Surrogate-model predictions for known or invented materials (not first-principles results)

| Crystal | Method | Remark | per-atom formation energy [eV atom⁻¹] |
|---|---|---|---|
| non-crystalline As$_4$S$_{59}$Te$_{34}$Se$_3$ | ML-r2SCAN+rVV10 | a learned potential made the glass | 0.13 |